* Zn2InCr3Se8 [R-3m], T = 300 K: ML-r2SCAN meta-GGA lattice thermal diffusivity 4.2 mm²/s
* Ce2HfSe5 [Pnma], T = 300 K: ML-r2SCAN meta-GGA lattice thermal diffusivity 0.81 mm²/s
* Ba3Ga2As4 [C2/c], T = 300 K: ML-r2SCAN+rVV10 lattice thermal diffusivity 0.92 mm²/s
* RbBiW2O8 [C2/c], at 300 K: ML-r2SCAN meta-GGA lattice thermal diffusivity 0.68 mm²/s
* AlSiTe3 [R-3], T = 300 K: ML-r2SCAN+rVV10 lattice thermal diffusivity 3.54 mm²/s
* Sr3Ga3Ge2NbO14 [P321], T = 300 K: ML-r2SCAN meta-GGA lattice thermal diffusivity 0.75 mm²/s
* ZnCdSi2As4 [I-4], T = 300 K: ML-r2SCAN meta-GGA lattice thermal diffusivity 6.7 mm²/s
* La4Y2O9 [I-4], T = 300 K: ML-r2SCAN meta-GGA lattice thermal diffusivity 1.94 mm²/s
* NaCa2Hf2Fe3O11 [P-4m2], T = 300 K: ML-r2SCAN+U lattice thermal diffusivity 1.24 mm²/s
* Ag2Al2O3S [C2], T = 300 K: ML-r2SCAN+rVV10 lattice thermal diffusivity 0.73 mm²/s
* K2Li2ZrPb3O10 [Pma2], T = 300 K: ML-r2SCAN+U lattice thermal diffusivity 0.91 mm²/s
* Ag2PrCl5 [Pnma], T = 300 K: ML-r2SCAN+rVV10 lattice thermal diffusivity 0.341 mm²/s
* KGeIO6 [P312], at 300 K: ML-r2SCAN meta-GGA lattice thermal diffusivity 3.74 mm²/s
* Hf3MoO9 [P-1], T = 300 K: ML-r2SCAN meta-GGA lattice thermal diffusivity 1.44 mm²/s
* GeSeS [C2/m], T = 300 K: ML-r2SCAN+rVV10 lattice thermal diffusivity 3.68 mm²/s
* Cd2GeTe2S [P-1], T = 300 K: ML-r2SCAN+rVV10 lattice thermal diffusivity 1.00 mm²/s
* MgHg8Zn3S12 [Fmm2], T = 300 K: ML-r2SCAN+rVV10 lattice thermal diffusivity 0.321 mm²/s
* C22H14 [P2_1], T = 300 K: ML-r2SCAN meta-GGA lattice thermal diffusivity 1.12 mm²/s
* Sr5CaTe6 [C2/m], T = 300 K: ML-r2SCAN+rVV10 lattice thermal diffusivity 6.1 mm²/s
* Ca2Si3Ge4Se4S12 [P2_1/m], T = 300 K: ML-r2SCAN+rVV10 lattice thermal diffusivity 0.383 mm²/s
* Cs3Na3Nb3VO4F18 [C2/m], T = 300 K: ML-r2SCAN meta-GGA lattice thermal diffusivity 0.364 mm²/s
* BaTiPdAs2 [I-4m2], T = 300 K: ML-r2SCAN meta-GGA lattice thermal diffusivity 1.38 mm²/s
* Tm2Sn2Se7 [Fd-3m], at 300 K: ML-r2SCAN+U lattice thermal diffusivity 0.78 mm²/s
* BaZr3RuS3O2 [Pm], T = 300 K: ML-r2SCAN meta-GGA lattice thermal diffusivity 2.31 mm²/s